Estimated by a model fitted to DFT

compound; method; remark; result
cubic SrZrO3(100)/cubic C(100) interface; ML-predicted r2SCAN+rVV10; -; ideal work of separation (W_sep) 2.22 J/m²
orthorhombic IrGe(101)/tetragonal Ta3B2(111) interface; ML-predicted r2SCAN+rVV10; -; ideal work of separation (W_sep) 4.5 J/m²
orthorhombic CoB(110)/orthorhombic perovskite SrNbO3(010) interface; ML-predicted r2SCAN+rVV10; -; ideal work of separation (W_sep) 2.82 J/m²
P4/nmm CaHCl(001) on Cmcm La3TaO7(001); ML-predicted r2SCAN+rVV10; -; ideal work of separation (W_sep) 0.4 J/m²
hexagonal Zr(0001)/bct In(110) interface; ML-predicted r2SCAN+rVV10; -; ideal work of separation (W_sep) 2.57 J/m²
orthorhombic Cr3C2(100)/pyrite CuS2(100) interface; ML-predicted r2SCAN+rVV10; -; ideal work of separation (W_sep) 3.65 J/m²
α-Al(110)/K2NiF4-type Ba2ZrS4(001) interface; ML-predicted r2SCAN+rVV10; this method failed a lab check: work of separation; ideal work of separation (W_sep) 0.79 J/m²
NaCl-type NdSb(100)/CsCl-type TbMg(110) interface; ML-predicted r2SCAN+rVV10; -; ideal work of separation (W_sep) 1.13 J/m²
Fm-3m Na2Te(111) on Pbcn CaNb2O6(100); ML-predicted r2SCAN+rVV10; -; ideal work of separation (W_sep) 1.14 J/m²
cubic ZrN(100)/cubic Ir(111) interface; ML-predicted r2SCAN+rVV10; -; ideal work of separation (W_sep) 3.73 J/m²
cubic LaPb3(111)/orthorhombic SrGa2Te4(110) interface; ML-predicted r2SCAN+rVV10; this method failed a lab check: work of separation; ideal work of separation (W_sep) 0.84 J/m²
L12 TmIn3(100)/cubic Sr3SnO(100) interface; ML-predicted r2SCAN+rVV10; -; ideal work of separation (W_sep) 1.45 J/m²
V(110)–NbB(010) interface; ML-predicted r2SCAN+rVV10; this method has passed no lab check, and failed one on pairs that react; separation work 4.7 J/m²
rhombohedral La2GeI2(0001)/cubic Si(111) interface; ML-predicted r2SCAN+rVV10; -; ideal work of separation (W_sep) 0.39 J/m²
cubic SrPd2(100)/bct Pa(110) interface; ML-predicted r2SCAN+rVV10; -; ideal work of separation (W_sep) 3.43 J/m²
monoclinic Ta2O5(100)/rhombohedral MoS2(0001) interface; ML-predicted r2SCAN+rVV10; -; ideal work of separation (W_sep) 0.39 J/m²
AlB2-type ThNi2(10-10)/face-centered cubic Ag(110) interface; ML-predicted r2SCAN+rVV10; -; ideal work of separation (W_sep) 3.22 J/m²
Ni(111)–Mo-terminated MoB2(0001) interface; ML-predicted r2SCAN+rVV10; this method has passed no lab check, and failed one on pairs that react; separation work 4.84 J/m²
cubic NiAl(110)/tetragonal Mn2Au(001) interface; ML-predicted r2SCAN+rVV10; -; ideal work of separation (W_sep) 2.84 J/m²
face-centered cubic Rh(111)/trigonal Ta2C(0001) interface; ML-predicted r2SCAN+rVV10; -; ideal work of separation (W_sep) 6.32 J/m²
I4/m Zr5Te4(100) on R-3m SnSb2Te4(0001); ML-predicted r2SCAN+rVV10; this method failed a lab check: work of separation; ideal work of separation (W_sep) 0.38 J/m²
P63/mmc Re(0001) on R-3m Bi(01-12); ML-predicted r2SCAN+rVV10; -; ideal work of separation (W_sep) 2.45 J/m²
Fm-3m TiN(100) on P63/mmc PtSn(10-11); ML-predicted r2SCAN+rVV10; -; ideal work of separation (W_sep) 2.03 J/m²
tetragonal TiAlN2(001) [rock salt (100)]/monoclinic SrBi2O4(100) interface; ML-predicted r2SCAN+rVV10; this method failed a lab check: work of separation; ideal work of separation (W_sep) 0.88 J/m²